Properties predicted by machine learning for known or invented materials (not calculations).

ML-DFT-r2SCAN run on Ta5Nb5Rh2 (C2/m) finished: solar absorptance αs (opaque) = 31.9 %
ML-DFT-r2SCAN run on cubic ZnIn₇ (Fm3̄m) finished: solar absorptance αs (opaque) = 9.0 %
ML-r2SCAN+rVV10 run on rhombohedral SnSbTe (R3̄m) finished: solar absorptance αs (opaque) = 34.8 %
ML-DFT-r2SCAN run on hexagonal VGe₂Mo₅ (P6̄) finished: solar absorptance αs (opaque) = 37.1 %
ML-DFT-r2SCAN run on Sm3Pd2Ge3 (Cmcm) finished: solar absorptance αs (opaque) = 51.0 %
ML-DFT-r2SCAN run on orthorhombic Hf₆Nb₃Ge₂O₄ (Pmmn) finished: solar absorptance αs (opaque) = 48.5 %
ML-DFT-r2SCAN run on PdRh5P (P4/mmm) finished: solar absorptance αs (opaque) = 27.7 %
ML-DFT-r2SCAN run on Th5Fe4OsC5H5 (P42/m) finished: solar absorptance αs (opaque) = 50.1 %
ML-DFT-r2SCAN run on Zr5Ta4VFe8Ir6 (R3m) finished: solar absorptance αs (opaque) = 41.9 %
ML-DFT-r2SCAN run on tetragonal VNi₆Pd (P4/mmm) finished: solar absorptance αs (opaque) = 27.5 %
ML-DFT-r2SCAN run on Zr2Cu3Ga4 (Cmce) finished: solar absorptance αs (opaque) = 42.0 %
ML-DFT-r2SCAN run on trigonal Y₂Au₃ (P31m) finished: solar absorptance αs (opaque) = 39.9 %